Approximate values from a learned model for known or invented materials (not simulated directly)

Task: estimate the ML-HSE06 on a learned potential's paths result for K migration by the interstitial mechanism in K5InSe4 in P21/m (charge: 1, path: the easiest).
Answer: activation barrier for hopping 0.25 eV

Task: estimate the ML-HSE06 on a learned potential's paths result for Ta migration by the vacancy mechanism in Ca2CrTaO6 in I4/m (charge: 3, path: the easiest).
Answer: activation barrier for hopping 3.86 eV

Task: estimate the ML-r²SCAN on a learned potential's paths result for Cr migration by the interstitial mechanism in Ta4CrMn in P4/mmm (path: the easiest).
Answer: activation barrier for hopping 0.52 eV

Task: estimate the ML-HSE06 on a learned potential's paths result for strontium vacancy hopping in monoclinic Sr₄ZrSb₂O₁₁ in Cc (ion charge: 2, path: the easiest).
Answer: activation barrier for hopping 2.08 eV

Q: What does ML-r²SCAN on a learned potential's paths give for oxygen vacancy hopping in orthorhombic MgTa₂O₆ in Pnma (ion charge: -2, path: the easiest)?
A: The activation barrier for hopping is 1.04 eV.

Q: What does ML-r²SCAN+rVV10 on a learned potential's paths give for tellurium vacancy hopping in trigonal MnCd₂Hg₄Te₇ in P3m1 (ion charge: -2, path: the easiest)?
A: The activation barrier for hopping is 0.98 eV.

Task: estimate the ML-r²SCAN on a learned potential's paths result for boron vacancy hopping in orthorhombic Mn₂AuB₂ in Cmmm (path: the easiest).
Answer: activation barrier for hopping 0.89 eV

Q: What does ML-HSE06 on a learned potential's paths give for selenium vacancy hopping in cubic Y₂Se₃ in Ia3̄ (ion charge: 3, path: the easiest)?
A: The activation barrier for hopping is 1.29 eV.

Task: estimate the ML-HSE06 on a learned potential's paths result for Hg migration by the vacancy mechanism in Hg3BeSe4 in I-42m (charge: 2, path: the easiest).
Answer: activation barrier for hopping 0.79 eV

Task: estimate the ML-HSE06 on a learned potential's paths result for selenium vacancy hopping in rhombohedral Sb₂Se₃ in R3̄m (ion charge: -2, path: the easiest).
Answer: activation barrier for hopping 0.68 eV

Task: estimate the ML-r²SCAN+rVV10 on a learned potential's paths result for bromine vacancy hopping in monoclinic Na₂(O₂)Br in C2/c (ion charge: -1, path: the easiest).
Answer: activation barrier for hopping 0.79 eV

Q: What does ML-HSE06 on a learned potential's paths give for zinc vacancy hopping in orthorhombic MgZnBeS₃ in Pmn2₁ (ion charge: 1, path: the easiest)?
A: The activation barrier for hopping is 0.98 eV.

Task: estimate the ML-HSE06 on a learned potential's paths result for calcium vacancy hopping in tetragonal Ca₃Al₂O₆ in I4/mmm (ion charge: 2, path: the easiest).
Answer: activation barrier for hopping 0.98 eV

Q: What does ML-r²SCAN on a learned potential's paths give for vanadium vacancy hopping in trigonal V₂N in P3̄1m (path: the easiest)?
A: The activation barrier for hopping is 2.16 eV.

Q: What does ML-r²SCAN on a learned potential's paths give for Beᵢ diffusion in tetragonal NaBeAsO₄ in I4̄ (ion charge: 2, path: the easiest)?
A: The activation barrier for hopping is 0.74 eV.

Task: estimate the ML-r²SCAN+rVV10 on a learned potential's paths result for Sᵢ diffusion in monoclinic CaTi₂S₄ in C2/m (path: the easiest).
Answer: activation barrier for hopping 0.44 eV

Task: estimate the ML-HSE06 on a learned potential's paths result for Baᵢ diffusion in orthorhombic Ba₆SiSn₆O₁₈ in Cmcm (ion charge: 2, path: the easiest).
Answer: activation barrier for hopping 1.06 eV

Task: estimate the ML-r²SCAN on a learned potential's paths result for Zn migration by the vacancy mechanism in CoZn2O2(PO4) in Pnma (charge: 2, path: the easiest).
Answer: activation barrier for hopping 0.80 eV

Q: What does ML-HSE06 on a learned potential's paths give for As migration by the vacancy mechanism in As2O3 in P-421c (charge: 3, path: the easiest)?
A: The activation barrier for hopping is 0.78 eV.

Task: estimate the ML-HSE06 on a learned potential's paths result for phosphorus vacancy hopping in triclinic Rb₃La(PO₄)₂ in P1̄ (ion charge: 2, path: the easiest).
Answer: activation barrier for hopping 1.86 eV

Q: What does ML-r²SCAN on a learned potential's paths give for yttrium vacancy hopping in tetragonal LaY₂Al₂ in P4/mbm (path: the easiest)?
A: The activation barrier for hopping is 1.06 eV.

Q: What does ML-HSE06 on a learned potential's paths give for O migration by the interstitial mechanism in Mg2TiO4 in P4122 (path: the easiest)?
A: The activation barrier for hopping is 0.37 eV.

Task: estimate the ML-r²SCAN on a learned potential's paths result for Znᵢ diffusion in cubic HgZn₇Se₈ in F4̄3m (ion charge: 2, path: the easiest).
Answer: activation barrier for hopping 0.73 eV

Q: What does ML-r²SCAN on a learned potential's paths give for O migration by the vacancy mechanism in Gd2Zr2O7 in Fd-3m (charge: -2, path: the easiest)?
A: The activation barrier for hopping is 0.62 eV.